Machine-learning estimates for known or invented materials:

We ran ML-DD-RSH-CAM with spin-orbit coupling on K₂CoO₃ (Cmcm, no. 63) and found that its estimated bandgap is 4.49 eV. We ran ML-HSE on Ba₄Pb₂Ga₃Ta₃O₁₈ (Imm2, no. 44) and found that its estimated bandgap is 4.56 eV. We ran ML-HSE on C₄H₄BrN₂NaO₃ (C2/c, no. 15) and found that its estimated bandgap is 4.37 eV. We ran ML-HSE06+D3 on Hg₂(InF₄)F₃ (C2/m, no. 12) and found that its estimated bandgap is 3.39 eV. When SrLa₂PrCuSe₈ (P2₁, no. 4) is calculated with ML-HSE (remark: 4f levels left out), the estimated bandgap is 0.49 eV. We ran ML-HSE on Ag₅Pr₄Sn₄O₁₆F (I-4, no. 82) (remark: 4f levels left out) and found that its estimated bandgap is 1.95 eV. When MgAu₅Sb (P4/mmm, no. 123) is calculated with ML-HSE, the estimated bandgap is 0.00 eV. When Sr₂CrAsO₆ (I4/m, no. 87) is calculated with ML-HSE, the estimated bandgap is 3.12 eV. We ran ML-HSE on Ca4Ti3SnGe4O20 (P-1) and found that its estimated bandgap is 4.69 eV. We ran ML-HSE on SrAl2TiO6 (C2/c) and found that its estimated bandgap is 5.85 eV. We ran ML-HSE on Cs₃Rb₂GdCl₄F₈ (I4mm, no. 107) and found that its estimated bandgap is 4.40 eV. When Cs3Ag2I7 (I4/mmm) is calculated with ML-HSE, the estimated bandgap is 0.00 eV. We ran ML-HSE on Nb₂Cr₁₀FeB₈O₉ (Imm2, no. 44) and found that its estimated bandgap is 0.00 eV. When LiCeF₅ (I4₁/a, no. 88) is calculated with ML-HSE, the estimated bandgap is 4.65 eV. When LiYSnS4 (Cmcm) is calculated with ML-HSE, the estimated bandgap is 1.78 eV. When Na2LiGaH6 (P3) is calculated with ML-HSE, the estimated bandgap is 4.12 eV.